NbBaSbO₆ [P-31c, No. 163] | ML-r2SCAN meta-GGA | effective mass of holes in the c direction: 3.2 m_0
LiGaTi₂O₆ (lithium gallium titanium oxide) [P-3, No. 147] | ML-r2SCAN meta-GGA | effective mass of holes in the c direction: 3.0 m_0
CdRb₂HBr₅ [Cmc2₁, No. 36] | ML-r2SCAN+rVV10 | effective mass of holes in the c direction: 6.3 m_0
C₁₈H₄₈GeSi₄ [R3, No. 146] | ML-r2SCAN+rVV10 | effective mass of holes in the c direction: 15.8 m_0
BaLaPuO₆ (barium lanthanum plutonium oxide) [P-31c, No. 163] | ML-r2SCAN meta-GGA | effective mass of holes in the c direction: 3.4 m_0
MnTl₂Cl₄ (manganese thallium chloride) [Pbam, No. 55] | ML-r2SCAN+U+rVV10 | effective mass of holes in the c direction: 1.75 m_0
InAs₄HCl₂O₆ [Pmn2₁, No. 31] | ML-r2SCAN meta-GGA | effective mass of holes in the c direction: 2.76 m_0
Sm₃OsO₇ (samarium osmium oxide) [Amm2, No. 38] | ML-r2SCAN meta-GGA | effective mass of holes in the c direction: 14.9 m_0
Eu₄Na₅Si₄O₁₆F [Cm, No. 8] | ML-r2SCAN meta-GGA | effective mass of holes in the c direction: 9.7 m_0
Ba₂GeS₄ [Pnma, No. 62] | ML-r2SCAN+rVV10 | effective mass of holes in the c direction: 2.48 m_0
Ta₂FePtSi₂ (tantalum iron platinum silicide) [I-42d, No. 122] | ML-r2SCAN meta-GGA | effective mass of holes in the c direction: 3.1 m_0
TiAs₄O₁₂ [Pbcn, No. 60] | ML-r2SCAN meta-GGA | effective mass of holes in the c direction: 6.0 m_0